Neural-network predictions:

- Ag3Fe3S8Sb2 [P1, triclinic]: ML-DFT-r2SCAN hole Fröhlich coupling constant 1.16
- LiSSeY [P21, monoclinic]: ML-DFT-r2SCAN hole Fröhlich coupling constant 1.78
- AgAsCa [P63/mmc, hexagonal]: ML-r2SCAN+rVV10 and r2SCAN hole Fröhlich coupling constant 0.38
- AgBaLuO3 [Cmcm, orthorhombic]: ML-r2SCAN+rVV10 and r2SCAN hole Fröhlich coupling constant 3.5